Estimated by a model fitted to DFT

ML-predicted r2SCAN gives In substituting C and migrating via a C vacancy, q = -1 in 4H-SiC a kinetic barrier to long-range diffusion of 5.39 eV. ML-estimated r2SCAN predicts that interstitially diffusing Cu, q = -1 in C (diamond-cubic) has a migration barrier of 2.44 eV. ML-HSE06 gives a complex of an In atom occupying a Si site and Zn in place of one Si atom in silicon (remark: shallow levels aren't counted) a +1/0 charge-state transition energy above the VBM of 0.01 eV. ML-estimated HSE06 gives the Fe-on-Hf substitution immediately neighbouring F occupying one O site in monoclinic HfO2 a binding energy of the complex formed via F_O(+1) + Fe_Hf(-1) → F_O–Fe_Hf(0) of 0.47 eV. estimated HSE06 gives Li on Al's site next to Sn on Al's site in w-AlN a neutral-state association energy of 4.34 eV. ML-estimated HSE06 gives substitutional Nb on the Ga sublattice next to a Sn_Ga substitution in zinc-blende GaAs (F-43m) a binding energy associated with Nb_Ga(+1) + Sn_Ga(+1) → Nb_Ga–Sn_Ga(+2) of -0.22 eV. ML-HSE06 predicts that the Be_Si-N_O complex in α-quartz SiO2 has an energy gain upon Be_Si(+1) + N_O(+1) → Be_Si–N_O(+2) of 4.27 eV. ML-estimated r2SCAN gives B interstitial, q = +1 in MgO (Fm-3m) (rock-salt) a diffusion barrier of 2.22 eV. ML-estimated HSE06 predicts that Li substituting for Zr beside a K_Hf substitution in HfZrO4 (Pc) (an ordered alloy) has a stabilization energy of the pair in K_Hf(0) + Li_Zr(0) → K_Hf–Li_Zr(0) of 2.21 eV. surrogate HSE predicts that interstitial vanadium adjacent to phosphorus at the gallium position in ZnGaInO₄ (No. 10) (long-range-ordered alloy) has a binding energy (positive if they attract) (Fermi level at the conduction band's bottom) of 1.08 eV. surrogate HSE06 predicts that Cl at a site normally held by Ge adjacent to a single Ge interstitial in germanium has a Fermi-level-dependent binding energy at the valence band's top of 1.24 eV. ML-estimated HSE06 predicts that a vacant N site next to a single Li interstitial in wurtzite GaN (remark: shallow levels aren't counted) has a +1/0 thermodynamic level below the CBM of 0.79 eV. ML-estimated HSE06 predicts that Sc on B's site next to interstitial O in BN (F-43m) has a binding energy in the neutral charge state of 0.8 eV. ML-predicted HSE06 gives interstitial nitrogen beside carbon replacing an aluminum atom in α-Al2O3 an energy lowering upon pairing, C_Al(-3) + N_i(-1) → C_Al–N_i(-4) of 0.95 eV. surrogate HSE06 gives the B_Y-Sc_Y complex in cubic Y2O3 (Ia-3) an energy released by the reaction B_Y(-1) + Sc_Y(0) → B_Y–Sc_Y(-1) of 0.23 eV. ML-HSE06 predicts that a single Si atom replacing Ga as a nearest neighbour of Si substituting for Ga in β-Ga2O3 (C2/m) has a pair binding energy (Si_Ga(+1) + Si_Ga(+1) → Si_Ga–Si_Ga(+2)) of -0.3 eV.